Estimated by a model fitted to DFT

| crystal | functional | remark | ideal work of separation [J m-2] |
|---|---|---|---|
| Nb3Sn(110) [Pm-3n] covered by ZrB12(110) [Fm-3m] | ML-r2SCAN+rVV10 | - | 6.29 |
| Fm-3m Th(100) on P-1 HfZrO4(001) [baddeleyite (001)] | ML-r2SCAN+rVV10 | this method failed a lab check: work of separation | 2.41 |
| InTe(111) [Fm-3m] covered by V2B3(111) [Cmcm] | ML-r2SCAN+rVV10 | - | 1.56 |
| Mg3Nb6O11(10-10) [P-3m1] covered by Al(110) [Fm-3m] | ML-r2SCAN+rVV10 | this method failed a lab check: work of separation | 1.86 |
| Zr5Al3C(10-11) [P6_3/mcm] covered by ZrAl3(101) [I4/mmm] | ML-r2SCAN+rVV10 | - | 3.18 |
| Ga(010)/V-terminated V3Si(111) (A15 structure) stack | ML-r2SCAN+rVV10 | this method has passed no lab check, and failed one on pairs that react | 3.73 |
| Fd-3m LaRu2(110) on Pnma YFeO3(001) | ML-r2SCAN+rVV10 | this method failed a lab check: work of separation | 2.63 |
| ZrB2(11-20) [P6/mmm] covered by Ni2Si(100) [Pnma] | ML-r2SCAN+rVV10 | - | 4.19 |